Approximate values from a learned model for real and hypothetical materials (not first-principles results)

| Crystal | Space group | System | Functional | Remark | Result |
|---|---|---|---|---|---|
| a-HfSiO4–largely disordered Al3Ir interface | - | - | ML-DFT-r2SCAN | a learned potential made the glass | work of separation W_sep without relaxation 1.75 J m⁻² |
| HfTe2/SnS2 monolayer | - | - | ML-r2SCAN+rVV10 with HSE06 band edges | this method failed a lab check | electron injection barrier 0.26 eV |
| P-3m1 MgBr2(0001)/R-3 CrI3(0001) interface | - | - | ML-r2SCAN+rVV10 with HSE06 band edges | - | valence band offset ΔE_v (positive if lower in CrI3) -1.90 eV |
| GaGeNbO6 | No. 4 | - | ML-r2SCAN+U | without LO-TO splitting | highest optical phonon frequency at Γ 847 cm⁻¹ |
| MoSb on amorphous HfO2 | - | - | ML-DFT-r2SCAN | a learned potential made the glass | work of separation W_sep without relaxation 0.33 J m⁻² |
| Cd0.3125Zn0.6875Se/Mg0.9375Zn0.0625Se heterojunction on Zn0.8125Cd0.1875Se0.5625Te0.4375(001) | - | - | ML-HSE06 + spin-orbit coupling | this method failed a lab check | conduction band offset ΔE_c (positive if lower in Zn0.6875Cd0.3125Se) 0.75 eV |
| Ir2Zn3 | No. 139 | neutral vacant Ir site, iridium chemical potential at its upper limit | ML-DFT-r2SCAN | - | formation energy E_f 0.46 eV |
| a-Ga38As22Se40 | - | - | ML-r2SCAN+rVV10 | a learned potential made the glass | ΔE_f -0.42 eV per atom |
| Bi(0001) deposited on Mo-terminated Mo3Si(001) (A15 structure) | - | - | ML-r2SCAN+rVV10 | this method failed a lab check | ideal work of separation (W_sep) 1.71 J m⁻² |
| a-Ge67Te14Se19 | - | - | an ML model of a learned potential | - | mass density ρ_m 4.93 g/cc |
| Ba2GeNa3P11 | No. 7 | - | ML-DFT-r2SCAN | without LO-TO splitting | highest optical phonon frequency at Γ 455 cm⁻¹ |
| RhSnTb | No. 62 | - | ML-DFT-r2SCAN | - | plasma frequency 3.31 eV |